RbAgMgCl₄ [P2₁/m]; ML-r2SCAN+rVV10 shifted to the HSE06 gap; refractive index at 589 nm: 1.70